{"compound": "MgY–Si (110) interface, with interfacial Pt", "method": "ML-r2SCAN", "energy per unit interface area [J/m2]": -1.21}
{"compound": "ScCu2Ga on AlGaN2(0001)", "method": "ML-r2SCAN", "energy per unit interface area [J/m2]": 0.02}
{"compound": "LaNi3–Ge (110) interface", "method": "ML-r2SCAN", "energy per unit interface area [J/m2]": -0.95}
{"compound": "VPt on AlGaN2(0001)", "method": "ML-r2SCAN", "energy per unit interface area [J/m2]": 1.16}
{"compound": "TiAl2–ZnO (0001) interface", "method": "ML-r2SCAN", "energy per unit interface area [J/m2]": -3.22}
{"compound": "TiIr–O-terminated diamond (111) interface", "method": "ML-r2SCAN", "energy per unit interface area [J/m2]": -6.03}
{"compound": "Zr3Cu4Si2–GaN (10-10) interface", "method": "ML-r2SCAN", "energy per unit interface area [J/m2]": 0.28}
{"compound": "Ru–O-terminated diamond (001) interface", "method": "ML-r2SCAN", "energy per unit interface area [J/m2]": 0.77}
{"compound": "Y2C–CdS (000-1) interface", "method": "ML-r2SCAN", "energy per unit interface area [J/m2]": -3.32}
{"compound": "Pd5B2–H-terminated diamond (111) interface", "method": "ML-r2SCAN", "energy per unit interface area [J/m2]": 0.39}
{"compound": "Ru2Si–BP (110) interface", "method": "ML-r2SCAN", "energy per unit interface area [J/m2]": 1.42}
{"compound": "V2AlC–c-BN (001) interface", "method": "ML-r2SCAN", "energy per unit interface area [J/m2]": 2.73}
{"compound": "HfNi2Si2–Ga2AsP (110) interface", "method": "ML-r2SCAN", "energy per unit interface area [J/m2]": 1.16}
{"compound": "WGe2 on GaAs(001)", "method": "ML-r2SCAN", "energy per unit interface area [J/m2]": 1.34}
{"compound": "YCu2–ZnSe (001) interface", "method": "ML-r2SCAN", "energy per unit interface area [J/m2]": -1.15}
{"compound": "HfSi2–CdSe (000-1) interface", "method": "ML-r2SCAN", "energy per unit interface area [J/m2]": -0.43}